Predictions of a model fitted to DFT for real and hypothetical materials (not first-principles results)

When LiBa2ReO6 [P21/c] is calculated with ML-r2SCAN+SOC, the conduction spin splitting is 0.0 meV.